ML estimates for real and hypothetical materials (not simulated directly):

At the ML-DD-RSH-CAM level, a Be-site vacancy in LiBe3Bi2BS8 in P21 (remark: further charges may be stable) shows a (-/0) acceptor level above the valence band of 1.00 eV.
At the ML-hybrid DFT (HSE06) level, N replacing O in In2SeO4(TeO3)2 in P21/c (remark: further charges may be stable) shows a (-/0) acceptor level above the valence band of 1.89 eV.
According to ML-hybrid DFT (HSE06), a N-site vacancy in Ca5Sn2N6 in C2/m (remark: further charges may be stable) has a (-/0) acceptor level above the valence band of 2.24 eV.
According to ML-DD-RSH-CAM, As vacancy in Cd4Sn2Ge2Te3As10 in I-4 (remark: further charges may be stable) has a (-/0) acceptor level above the valence band of 0.31 eV.
At the ML-DD-RSH-CAM level, a Te-site vacancy in Cd9Cu2SiTe8Se2S2 in P-1 (remark: further charges may be stable) shows a (-/0) acceptor level above the valence band of 1.65 eV.
At the ML-r²SCAN with HSE06 band edges level, Zr replacing Er in ErMoO4Br in C2/m (remark: further charges may be stable; 4f levels left out) shows a (-/0) acceptor level above the valence band of 3.04 eV.
According to ML-hybrid DFT (HSE06), Al replacing Si in BeCdSi2P4 in I-4 (remark: further charges may be stable) has a (-/0) acceptor level above the valence band of 0.06 eV.
At the ML-r²SCAN with HSE06 band edges level, Mg on Sn's site in La2SnO2S3 in Pnma (remark: further charges may be stable) shows a (-/0) acceptor level above the valence band of 0.64 eV.
According to ML-DD-RSH-CAM, a Se-site vacancy in In7SbSe20 in P1 (remark: further charges may be stable) has a (-/0) acceptor level above the valence band of 1.55 eV.
At the ML-r²SCAN with HSE06 band edges level, C replacing As in zinc diarsenide in P43212 (remark: further charges may be stable) shows a (-/0) acceptor level above the valence band of 0.16 eV.
According to ML-r²SCAN+rVV10 with HSE06 band edges, a H interstitial defect in RbBSe3 in P21/c (remark: further charges may be stable) has a (-/0) acceptor level above the valence band of 0.86 eV.
At the ML-DD-RSH-CAM level, Sn replacing O in double perovskite La2MgPtO6 (remark: further charges may be stable) shows a (-/0) acceptor level above the valence band of 3.19 eV.
According to ML-hybrid DFT (HSE06), Li replacing Cd in MgCd2ZnSe4 in I-4 (remark: further charges may be stable) has a (-/0) acceptor level above the valence band of 0.22 eV.
According to ML-r²SCAN with HSE06 band edges, B replacing In in MgZrIrIn in F-43m (remark: further charges may be stable) has a (-/0) acceptor level above the valence band of 0.87 eV.
According to ML-r²SCAN+rVV10 with HSE06 band edges, O on Cl's site in Rb2PtCl6 in Fm-3m (remark: further charges may be stable) has a (-/0) acceptor level above the valence band of 2.90 eV.
According to ML-r²SCAN+rVV10 with HSE06 band edges, an In-site vacancy in ZnInGaTe2S2 in C2 (remark: further charges may be stable) has a (-/0) acceptor level above the valence band of 0.68 eV.